All values below are estimates from a machine-learned model of what the named method would give, not calculations or measurements. Some random noise has been added.

This section concerns the Nb_i defect where PtIn₂ meets germanium(110) (remark: an idealized interface), whose segregation energy (negative when the best interface site is more stable than a site inside the semiconductor) in ML-r2SCAN meta-GGA is about -2.5 eV.
For an interstitial Mo atom at the buried interface of a-Hf₂La₂O₇-covered silicon(100) (remark: an idealized interface; a learned potential made the glass), the segregation energy per dopant atom at the ML-r2SCAN meta-GGA level of theory is about 0.61 eV.
Q: What is the ML-r2SCAN meta-GGA segregation energy (minimum dopant energy over interface sites minus its energy within the semiconductor) for an extra Hf atom between lattice sites sitting between the a-In₀.₉P₀.₁O₁.₆ film and the silicon(100) surface (remark: an idealized interface; a learned potential made the glass)? A: -6.80 eV.
If ML-r2SCAN meta-GGA is used for one N atom in place of a host Si atom at the interface of Rh₂Ge (Co2Si type) on SiGe(100) (remark: an idealized interface), the resulting best-site segregation energy (interface minus semiconductor interior) is -2.2 eV.
The bulk-to-interface transfer energy (dopant energy at the best interface site minus that in the semiconductor) that ML-r2SCAN meta-GGA assigns to substitutional Be at an interface site in the tantalum trialuminide/silicon(100) stack (remark: an idealized interface) is -2.06 eV.
The value we adopt for the ML-r2SCAN meta-GGA interface segregation energy (lowest-energy interface site minus semiconductor bulk site) of the Mo_i defect at the interface between tin (white tin) and silicon(110) (remark: an idealized interface) is about -2.28 eV.
The ML-r2SCAN meta-GGA result for the bulk-to-interface segregation energy of an interstitial Co atom at the interface of PdCu₃ on SiGe(110) (remark: an idealized interface) is -2.1 eV.
The ML-r2SCAN meta-GGA result for the segregation energy (final minus initial energy as the dopant leaves the semiconductor interior for the best interface site) of Mg at a site normally held by Si at an interface site in the a-Si₀.₉Ge₀.₁O₂/silicon(100) stack (remark: an idealized interface; a learned potential made the glass) is -2.3 eV.
ML-r2SCAN meta-GGA | the rhenium (hcp)/germanium(100) interface with the In-on-Ge substitution (remark: an idealized interface) | segregation energy per dopant atom | about -1.0 eV
